Estimates for ideal, clean interfaces

{"formula": "trititanium aluminide (0001) with a ZrIr3(111) overlayer", "xc": "ML-estimated r²SCAN+rVV10", "work of separation [J/m²]": 5.7}
{"formula": "Ti(0001) on BaSO4(100) (baryte structure)", "xc": "ML-estimated r²SCAN+rVV10", "remark": "this method failed a lab check: a work of adhesion's change between two substrates", "work of separation [J/m²]": 1.1}
{"formula": "α-W(110) with a NbIr(101) overlayer", "xc": "ML-estimated r²SCAN+rVV10", "work of separation [J/m²]": 5.3}
{"formula": "niobium arsenide (001) with a tantalum phosphide (001) overlayer", "xc": "ML-estimated r²SCAN+rVV10", "work of separation [J/m²]": 6.5}
{"formula": "BaNb4O6(100) with a dihafnium silicide (101) overlayer", "xc": "ML-estimated r²SCAN+rVV10", "work of separation [J/m²]": 3}
{"formula": "gadolinium vanadate (110) with a dimolybdenum carbide (010) overlayer", "xc": "ML-estimated r²SCAN+rVV10", "remark": "this method failed a lab check: work of separation", "work of separation [J/m²]": 1.9}
{"formula": "Sc4C3(110) with an ErMg(110) overlayer", "xc": "ML-estimated r²SCAN+rVV10", "remark": "this method failed a lab check: work of separation", "work of separation [J/m²]": 2.6}
{"formula": "tantalum hemicarbide (10-10) with a PtCoO2(0001) overlayer", "xc": "ML-estimated r²SCAN+rVV10", "work of separation [J/m²]": 7.8}